Calculated results with some random noise added

approximate HSE06 predicts that N on O's site next to interstitial Cu in monoclinic HfO2 (P21/c) has a complex binding energy, N_O(-1) + Cu_i(+2) → N_O–Cu_i(+1) of 1.1 eV.